Estimates, from a fitted model

# ML-estimated enthalpy of formation from the elements [eV/at.]; ML-estimated θ_D [kelvin]; ML-estimated average atomic volume [Å³]; ML-estimated highest optical mode frequency [cm⁻¹]; ML-estimated thermal conductivity λ [W/(m K)]
Mg$_{3}$AlN$_{3}$: -1.12 684 11.96 803 7.4
TiCr$_{2}$O$_{8}$ (space group P-3m1): -2.03 376 13.84 994 3.4
RbAg2F3: -1.68 186 17.70 300 0.68
RbLiCl2: -2.19 223 26.7 265 1.3
CCl$_{2}$: -0.19 168 23.4 1109 3.7
Br$_{5}$CLa$_{3}$: -1.93 183 30.6 428 1.0
Be2GaBr7: -1.17 143 29.4 627 1.1
Ag2Bi: 0.06 162 21.4 133 22
SrCe$_{0.91}$Y$_{0.09}$O$_{2.975}$ (space group Pnma): -3.54 408 15.59 621 3.1
NaTlF4: -2.30 260 13.10 413 1.7
Li$_{3}$BAs$_{2}$: -0.46 298 18.08 934 4.9
Sr$_{3}$Zn$_{3}$As$_{6}$P$_{2}$O$_{24}$: -2.14 374 13.23 1052 1.5
HoCd$_{11}$ (space group I4$_{1}$/amd): -0.13 209 21.8 165 36
Li$_{2}$Ce: 0.01 193 26.9 307 12
CeIn$_{5}$: -0.36 183 26.2 167 19
Sr$_{0.85}$Ba$_{0.15}$O: -3.03 392 17.62 359 3.0